Properties predicted by machine learning for possibly hypothetical materials (not simulated directly):

We ran ML-r²SCAN on DyLuRhAu in F-43m, #216 and found that its resistivity at 300 K is 13.1 μΩ cm.
We ran ML-r²SCAN with HSE06 band edges on interstitial W in ordered W0.5Mo0.5S3 in Amm2, #38 (growth conditions most conducive to defect formation) (remark: further charges may be stable) and found that its formation energy with Fermi level in mid gap is 4.24 eV.